Dy3NiC4 (space group Immm), one nickel and one dysprosium atom with their lattice sites swapped, charge: 0 by ML-r²SCAN -> E_f (close antisite pair) 5.34 eV
KRb7LiAg7Te8 (space group P213), one silver and one rubidium atom with their lattice sites swapped, charge: 0 by ML-r²SCAN -> E_f (close antisite pair) 1.39 eV
In2AlAs3 (space group I-4m2), Al and In on each other's sites, charge: 0 by ML-r²SCAN+rVV10 -> E_f (close antisite pair) -0.07 eV
CuAlSe2 (space group I-42d), one aluminum and one copper atom with their lattice sites swapped, charge: 0 by ML-r²SCAN -> E_f (close antisite pair) 1.19 eV
Sc6Cd23Ge (space group Fm-3m), one scandium and one cadmium atom with their lattice sites swapped, charge: 0 by ML-r²SCAN -> E_f (close antisite pair) 0.93 eV
BaCaSc8Al10 (space group P4/mmm), Sc and Ca on each other's sites, charge: 0 by ML-r²SCAN -> E_f (close antisite pair) 0.13 eV
Au2In (space group Pnma), one indium and one gold atom with their lattice sites swapped, charge: 0 by ML-r²SCAN -> E_f (close antisite pair) 0.63 eV
AuFeTe2 (space group I-42d), one gold and one iron atom with their lattice sites swapped, charge: 0 by ML-r²SCAN+rVV10 -> E_f (close antisite pair) 0.46 eV
LiCa2AlSe4 (space group I-42m), Li and Ca on each other's sites, charge: 0 by ML-r²SCAN+rVV10 -> E_f (close antisite pair) 0.84 eV
CaAgP (space group P-62m), one silver and one calcium atom with their lattice sites swapped, charge: 0 by ML-r²SCAN -> E_f (close antisite pair) 1.98 eV
Pt5PdGe (space group P4/mmm), one palladium and one platinum atom with their lattice sites swapped, charge: 0 by ML-r²SCAN -> E_f (close antisite pair) 0.06 eV
La8AuPd5 (space group I-4), one palladium and one gold atom with their lattice sites swapped, charge: 0 by ML-r²SCAN -> E_f (close antisite pair) 0.10 eV
Sc2Hf3N4 (space group P-3m1), one hafnium and one scandium atom with their lattice sites swapped, charge: 0 by ML-r²SCAN -> E_f (close antisite pair) -0.27 eV
Ba2Pd3 (space group Cmcm), one palladium and one barium atom with their lattice sites swapped, charge: 0 by ML-r²SCAN -> E_f (close antisite pair) 3.76 eV
CrGeS3 (space group R-3), one chromium and one germanium atom with their lattice sites swapped, charge: 0 by ML-r²SCAN+rVV10 -> E_f (close antisite pair) 2.54 eV
CrIn3Ge3Pt2 (space group Cm), one platinum and one germanium atom with their lattice sites swapped, charge: 0 by ML-r²SCAN -> E_f (close antisite pair) 0.87 eV